Machine-learning estimates, not calculations

Formula, Case, Functional, Remark, Result
monoclinic HfO2, B_Hf–Be_Hf pair, ML-predicted HSE06 hybrid DFT, shallow levels aren't counted, transition level (3−/4−) below E_c 0.07 eV
rutile (TiO2), P_Ti–Co_i pair, ML-HSE06 hybrid DFT, shallow levels aren't counted, acceptor level (0/1−) below E_c 0.33 eV